Values estimated by a neural network for real and hypothetical materials (not simulated directly):

Calculations on InP/In0.625Ga0.375P on GaSb(001) with ML-HSE06+SOC (remark: this method failed a lab check) yield a CBO (second layer relative to the first layer) of 0.02 eV.